{"formula": "ordered Hf0.5Zr0.5N", "sg": "I41/amd", "case": "Hf_Zr–Zr_Hf double antisite, charge: 0", "xc": "ML-r²SCAN", "close anti-site pair energy [eV]": -0.14}
{"formula": "Li6Ta7N14", "sg": "R-3", "case": "Li_Ta–Ta_Li double antisite, charge: 0", "xc": "ML-r²SCAN", "close anti-site pair energy [eV]": 1.21}
{"formula": "ZnNi3C", "sg": "Pm-3m", "case": "Zn_Ni–Ni_Zn double antisite, charge: 0", "xc": "ML-r²SCAN", "close anti-site pair energy [eV]": 1.38}
{"formula": "LaMg2InSn", "sg": "Cmcm", "case": "Sn_La–La_Sn double antisite, charge: 0", "xc": "ML-r²SCAN", "close anti-site pair energy [eV]": 2.61}
{"formula": "CaTiGe3", "sg": "P63/mmc", "case": "Ge_Ca–Ca_Ge double antisite, charge: 0", "xc": "ML-r²SCAN", "close anti-site pair energy [eV]": 2.99}
{"formula": "Zr2AuCd2", "sg": "C2/m", "case": "Au_Cd–Cd_Au double antisite, charge: 0", "xc": "ML-r²SCAN", "close anti-site pair energy [eV]": 0.19}
{"formula": "NbCo2Pd", "sg": "R-3m", "case": "Nb_Pd–Pd_Nb double antisite, charge: 0", "xc": "ML-r²SCAN", "close anti-site pair energy [eV]": 1.05}
{"formula": "Ca3In5", "sg": "Cmcm", "case": "In and Ca on each other's sites, charge: 0", "xc": "ML-r²SCAN", "close anti-site pair energy [eV]": 1.82}
{"formula": "CdTi4(PO4)6", "sg": "R-3", "case": "Cd_Ti–Ti_Cd double antisite, charge: 0", "xc": "ML-r²SCAN", "close anti-site pair energy [eV]": 2.63}
{"formula": "Ti2ZnN MAX phase", "case": "Ti_Zn–Zn_Ti double antisite, charge: 0", "xc": "ML-r²SCAN", "close anti-site pair energy [eV]": 3.03}
{"formula": "Cu3Ge", "sg": "Pmmn", "case": "Cu and Ge on each other's sites, charge: 0", "xc": "ML-r²SCAN", "close anti-site pair energy [eV]": 0.75}
{"formula": "Ti6C4Sb3", "sg": "P-6m2", "case": "C_Ti–Ti_C double antisite, charge: 0", "xc": "ML-r²SCAN", "close anti-site pair energy [eV]": 7.91}